{"formula": "α-hafnium chloronitride", "xc": "ML-r²SCAN+rVV10", "incompressibility K [GPa]": 32}
{"formula": "Zn2HfPt9", "sg": "P4/mmm", "xc": "ML-DFT-r2SCAN", "bulk resistivity times mean free path along the axis where the product is largest [×10⁻¹⁶ Ω m²]": 13.5}
{"formula": "GaAu", "sg": "P2_1/m", "xc": "ML-r²SCAN+rVV10", "E_coh with spin-orbit coupling [eV per atom]": 3.60}
{"formula": "AuMoO4F", "sg": "P4/nmm", "xc": "ML-DFT-r2SCAN", "estimated dE_g^dir/d ln V [eV]": -0.15}
{"formula": "rhenium trioxide fluoride", "sg": "P2_1/c", "xc": "ML-r²SCAN+rVV10 and r²SCAN", "electron effective mass including polaronic renormalisation [m₀]": 13.5}
{"formula": "TaSb", "sg": "P-62m", "case": "neutral vacant antimony site, antimony chemical potential at its upper limit", "xc": "ML-DFT-r2SCAN", "defect formation energy without geometry optimisation [eV]": 3.91}
{"formula": "V2Ni3CS8", "sg": "P2_1/c", "xc": "ML-r²SCAN+rVV10", "universal anisotropy factor AU": 0.96}
{"formula": "C3H9Al3SO14P3", "sg": "Cc", "xc": "ML-r²SCAN+rVV10 shifted to the HSE06 gap", "estimated absorption onset energy minus bandgap [eV]": 0.084}
{"formula": "La3AuO6", "sg": "Cmc2_1", "xc": "ML-r²SCAN+U", "first moment of the normalized phonon density of states [cm⁻¹]": 277}
{"formula": "La2Zn2In", "sg": "P4/mbm", "xc": "ML-DFT-r2SCAN", "elastic stiffness C13 [GPa]": 45}
{"formula": "LiBaYSe3", "sg": "Cmcm", "xc": "ML-DFT-HSE06", "estimated Eg (with SOC) [eV]": 2.23}
{"formula": "HfTiFePdSi2", "sg": "P31m", "xc": "ML-r²SCAN+rVV10", "maximum magnetic moment on an individual atom [μ_B]": 1.92}
{"formula": "BaCuPS4", "sg": "R-3", "xc": "ML-r²SCAN+rVV10 shifted to the HSE06 gap", "ordinary refractive index at 589 nm": 2.47}
{"formula": "MoIr2", "sg": "R-3m", "xc": "ML-DFT-r2SCAN", "first moment of the normalized phonon density of states [cm⁻¹]": 164}
{"formula": "C3H11AlOSi", "sg": "C2/c", "xc": "ML-r²SCAN + spin-orbit coupling", "spin-splitting energy ΔE (VB) [meV]": 0.00}
{"formula": "KNa4Ce3PaS10", "sg": "C2", "xc": "ML-r²SCAN+rVV10 shifted to the HSE06 gap", "α at 589 nm (direct transitions only) [per μm]": 0.5}
{"formula": "amorphous Nb30Co24Zr24La22 oxide", "xc": "ML-r²SCAN with HSE06's shift", "remark": "a learned potential made the glass; this method failed a lab check", "index of refraction (n) for 633 nm light": 2.134}
{"formula": "LaCo2Ga", "sg": "R-3m", "xc": "ML-DFT-r2SCAN", "L*": 78.8}
{"formula": "Co6NiPt", "sg": "P-6m2", "xc": "ML-DFT-r2SCAN", "V/N [Å^3/atom]": 11.3}
{"formula": "CsScS2", "sg": "R-3m", "xc": "ML-r²SCAN+rVV10", "elastic stiffness C33 [GPa]": 102}
{"formula": "NiPtO3", "sg": "P6_3mc", "xc": "ML-r²SCAN + spin-orbit coupling", "r²SCAN bandgap including SOC [eV]": 1.53}
{"formula": "MoGe", "sg": "P2_13", "xc": "ML-DFT-r2SCAN", "solar-weighted absorptance of an optically thick sample [%]": 47.9}
{"formula": "Nb14WPd", "sg": "Cmmm", "xc": "ML-DFT-r2SCAN", "reflectance at 633 nm [%]": 65.7}
{"formula": "CaMgSc2AuF14", "sg": "P2_1", "xc": "ML-DFT-r2SCAN", "ZPVE [meV per atom]": 51.1}